Please note that all values here are machine-learned estimates of the indicated method's results, not actual calculations or measurements. Some random noise has been added.

Evaluating the segregation energy per dopant atom for interstitial chlorine in the interfacial region of Zr₂Ni/SiGe (100) (remark: an idealized interface) with estimated r²SCAN gives -3.41 eV.
Using estimated r²SCAN, we find that the segregation energy (negative when the best interface site is more stable than a site inside the semiconductor) for the chlorine interstitial sitting between the NiSi₂ film and the Si (110) surface (remark: an idealized interface) is -2.1 eV.
In the estimated r²SCAN description of the Be_Si substitutional defect where BaGe meets Si (100) (remark: an idealized interface), the solute segregation energy (energy with the dopant at its preferred interface site less that with it in the semiconductor) is about -1.2 eV.
For a system consisting of substitutional boron on the Ge site at the plane of contact between CoSi₂ (fluorite type) and Ge (111) (remark: an idealized interface), the estimated r²SCAN minimum segregation energy (interface minus semiconductor interior, at the most favourable site) is about 0.87 eV.
Estimated r²SCAN energy of segregation (dopant at the optimal interface site minus dopant in the semiconductor) for the manganese interstitial sitting between the In film and the Si (111) surface (remark: an idealized interface): -1.0 eV.
Note that the estimated r²SCAN segregation energy (final minus initial energy as the dopant leaves the semiconductor interior for the best interface site) for sulfur at an interstitial site in the interfacial region of NbSi₂/SiGe (110) (remark: an idealized interface) is about -2.61 eV.
We consider interstitial zinc in the interfacial region of La₀.₈Si₀.₂O₁.₆/Si (100) (remark: an idealized interface; a learned potential made the glass), for which the estimated r²SCAN segregation energy per atom (most stable interface position minus a position inside the semiconductor) is -0.4 eV.
In the estimated r²SCAN description of copper at an interstitial site at the boundary between SiGe (110) and a film of V₃Ge (remark: an idealized interface), the segregation energy per dopant atom is -2.2 eV.
The estimated r²SCAN segregation energy for CaSi on SiGe (100) with the tungsten interstitial at the interface (remark: an idealized interface) is about -0.8 eV.
Turning to one boron atom in an interstitial position at the In (body-centred tetragonal)/Si (110) interface (remark: an idealized interface), the estimated r²SCAN segregation energy (energy change on moving the dopant from inside the semiconductor to its most stable interface site) amounts to about -2.6 eV.
When tellurium substituting for Si at the interface of Ga₂O₃ on Si (100) (remark: an idealized interface; a learned potential made the glass) is treated with estimated r²SCAN, the segregation energy per atom (most stable interface position minus a position inside the semiconductor) is about -1.5 eV.
In estimated r²SCAN, the segregation energy (final minus initial energy as the dopant leaves the semiconductor interior for the best interface site) associated with a single beryllium atom replacing Si at an interface site in the NbGe₂ (CrSi2 type)/SiGe (110) stack (remark: an idealized interface) is -0.82 eV.
For the best-site segregation energy for interstitial manganese at the junction of Be and SiGe (100) (remark: an idealized interface), the estimated r²SCAN value is -2.75 eV.
The estimated r²SCAN solute segregation energy (energy with the dopant at its preferred interface site less that with it in the semiconductor) for boron at an interstitial site at the buried interface of Ho₀.₇Si₀.₃O₁.₄₁N₀.₁₆-covered Ge (100) (remark: an idealized interface; a learned potential made the glass) is -3.3 eV.
The interfacial segregation energy (energy at the preferred interface site, taking the semiconductor interior as zero) for substitutional beryllium on the Si site at the interface of Si (100) with an overlayer of PdGa₅ (relaxed from COD 1522867) (remark: an idealized interface), according to estimated r²SCAN, is -1.7 eV.
In the estimated r²SCAN description of a substitutional indium atom in the interfacial region of TiO₂/Ge (100) (remark: an idealized interface; a learned potential made the glass), the interfacial segregation energy is -0.58 eV.
